1. Ni-diopside (NiCaSi2O6), (110) facet: ML-r2SCAN+U ionisation energy 7.1 eV
2. MgSn(BO3)2 (R3), (0001) surface, from the bulk band edges: ML-r2SCAN meta-GGA ionisation energy 6.1 eV
3. Cs2Sc2HfS6 (C2/m): ML-r2SCAN+rVV10 hole effective mass m_h* 0.8 mₑ
4. MoCuO4 (P2/c, No. 13), (100) facet, from the bulk band edges: ML-HSE06 hybrid DFT ionisation energy 8.2 eV
5. amorphous Si75Ni17Al8 oxynitride with 20% N: ML-r2SCAN meta-GGA (remark: a learned potential made the glass) static dielectric constant 5.7
6. MgSe (100) on a CuInSe2 (110) substrate: ML-r2SCAN+rVV10 (remark: this method failed a lab check) work of separation 0.5 J m⁻²
7. β-In0.5Al0.5GaO3/β-Ga1.25Al0.75O3, strained to β-AlGaO3 (−201): an ML model of a dielectric-dependent hybrid + SOC (remark: this method failed a lab check) band offset VBM(β-Al0.5In0.5GaO3) − VBM(β-Al0.75Ga1.25O3) 0.6 eV
8. Sr4Nb2NiIr2Pd8 (Amm2): ML-r2SCAN meta-GGA plasma energy ħω_p 2.5 eV
9. Hg4AgTi11N8 (P-1, No. 2), (-111) facet: ML-r2SCAN meta-GGA work function φ 3.7 eV
10. amorphous La0.9Si0.06Al0.04O1.4N0.09: ML-r2SCAN+rVV10 (remark: a learned potential made the glass) energy of formation ΔE_f -3.5 eV per atom
11. single-layer MoTe2/NbN (100): ML-r2SCAN+rVV10 unrelaxed work of adhesion 1.2 J m⁻²
12. Tl on 4H-SiC(000-1): ML-r2SCAN with HSE06 band edges (remark: this method failed a lab check) n-SBH 2.4 eV